Parameter used for Fe0.17Zr0.7P0.3Se2 (P-3m1) — ML-estimated lattice constant c: 18.13 Å